Machine-learning estimates, not calculations

Compound	Functional	Remark	Interfacial work of separation [J m-2]
Zn(0001) on Ti-ended PbTiO3(100) (tetragonal perovskite structure)	surrogate r2SCAN+rVV10	this method failed a lab check: a work of adhesion's change between two substrates	0.69
film of Pd(111) on NaI(100)	surrogate r2SCAN+rVV10	this method failed a lab check: work of separation	0.83
Pm-3m NdB6(111) on P-62m Pt2Ge(11-21)	surrogate r2SCAN+rVV10	-	2.29
film of SrNb4O6(001) on hexagonal NbN(10-10)	surrogate r2SCAN+rVV10	-	2.11
Fm-3m Na2Se(111) on F-43m InSb(111)A	surrogate r2SCAN+rVV10	-	0.66
Pt(001) on WSi2(101) (molybdenum disilicide structure)	surrogate r2SCAN+rVV10	this method has passed no lab check, and failed one on pairs that react	4.76
Ba(110) deposited on Ni2Si(101)	surrogate r2SCAN+rVV10	this method has passed no lab check, and failed one on pairs that react	2.19
film of Nb2C(100) on ZnSiN2(100)	surrogate r2SCAN+rVV10	this method failed a lab check: work of separation	3.41
film of CuAu(101) on ZrPtGe(001)	surrogate r2SCAN+rVV10	-	2.76
Pm-3m SmRh(110) on Pnma ZrPtGe(100)	surrogate r2SCAN+rVV10	-	3.16
film of Ti8C5(01-15) on TiB2(0001)	surrogate r2SCAN+rVV10	-	4.78
P6/mmm FeSn(0001) on P63/mmc AlTi4N3(0001)	surrogate r2SCAN+rVV10	-	4.47
film of MnSb(10-11) on RbSmO2(0001)	surrogate r2SCAN+rVV10	this method failed a lab check: work of separation	0.54
film of HgIn(10-14) on Ir3Si(110)	surrogate r2SCAN+rVV10	-	2.96
Pbam Ru5Si3(100) on Cmcm Ta3N5(001)	surrogate r2SCAN+rVV10	this method failed a lab check: work of separation	3.51
film of ZnTe(110) on InTaO4(110)	surrogate r2SCAN+rVV10	-	0.54